Surrogate-model predictions

A silver–vacancy defect pair (Ag_Ga–Va_O) in monoclinic InGaZnO4 in P2/m, #10 (modeled as an ordered alloy) was studied in ML-HSE06, where its association energy ((Ag_Ga-Va_O)^{+1} from Ag_Ga^{-1} + Va_O^{+2}, positive = bound) equals 1.49 eV.